These calculated values have been blurred a little, so none is exact.

Q: What is the approximate r2SCAN ΔE_seg per defect for a Σ27(115) grain boundary in Ir with B at interstitial site 1, substitutional S at the loose site and substitutional Si at the tight site? A: about -1.77 eV.
Estimated ΔE_seg per defect for a Σ11(113) grain boundary in Cu with its tight atom taken out, in a 2-fold cell (approximate r2SCAN): -0.2 eV.
For a Mo Σ11(113) GB with one vacancy at the open site and one at the compressed site, the ΔE_seg per defect at the approximate r²SCAN (Ansatz, on a learned potential's structure, mesh ang: 32) level of theory is -2.88 eV.
[approximate r²SCAN (VASP, on a learned potential's structure, mesh ang: 32)] The ΔE_seg per defect for the B-doped W Σ13(510) GB (interstitial site 1) is about -4.6 eV.
The ΔE_seg per defect obtained with approximate r2SCAN for a (10-15) grain boundary in ruthenium with carbon occupying interstice 2, carbon replacing the host atom at the spacious site and sulfur replacing that at the compressed site is about -1.02 eV.
For the O-doped Mo Σ17(530) grain boundary (interstitial site 2), the approximate r²SCAN (VASP, on a learned potential's structure, cutoff ev: 450, mesh ang: 32, semicore: True) ΔE_seg per defect is -2.03 eV.
For the Σ = 11 (332) boundary in iridium with chlorine segregated to both the large-volume and the small-volume substitutional site, the ΔE_seg per defect at the approximate r2SCAN level of theory is -2.9 eV.
The value we adopt for the approximate HSE06 (Ansatz, on a learned potential's structure, coarse mesh) ΔE_seg per defect of a (20-21) grain boundary in Ru with S in hole 1 and O for its roomy atom is about -1.4 eV.
The table lists the approximate r²SCAN (Ansatz, on a learned potential's structure, mesh ang: 32) ΔE_seg per defect for a Σ11(113) GB in Rh with substitutional B at the compressed site as about -0.51 eV.
System: a Σ5(310) grain boundary in molybdenum with oxygen segregated to interstitial site 1; functional: approximate r²SCAN (VASP, on a learned potential's structure, cutoff ev: 450, mesh ang: 32, semicore: True); ΔE_seg per defect: -1.7 eV.
For a Σ5(310) grain boundary in W with C in hole 1, the approximate r2SCAN ΔE_seg per defect is -2.70 eV.
Using approximate r²SCAN (VASP, on a learned potential's structure, mesh ang: 32, spin orbit: True), we find that the ΔE_seg per defect for the Ir Σ11(113) GB with P substituted at its most open site is -1.27 eV.
The ΔE_seg per defect obtained with approximate r²SCAN (VASP, on a learned potential's structure, coarse mesh) for a Σ3 (110) twist grain boundary in Cu with C at interstitial site 1 is -0.71 eV.
When a Σ13(134) grain boundary in Ir with B in hole 3 and F for its roomy atom and N for its tight atom is treated with approximate r²SCAN (Ansatz, on a learned potential's structure, mesh ang: 24), the ΔE_seg per defect is about -1.9 eV.
Modelling the Ir Σ11(113) GB with P substituted at its most open site with approximate r²SCAN (VASP, on a learned potential's structure, grain ang: 15, mesh ang: 32, relaxed ang: 10), one finds that the ΔE_seg per defect is about -1.58 eV.
Entry for the Σ = 11 (332) boundary in molybdenum with sulfur segregated to both the large-volume and the small-volume substitutional site: approximate r2SCAN ΔE_seg per defect = about -1.90 eV.
Density functional theory with approximate LDA (VASP, on a learned potential's structure, mesh ang: 32) puts the ΔE_seg per defect for the B-doped Rh Σ13(320) GB (interstitial site 1) at -1.02 eV.
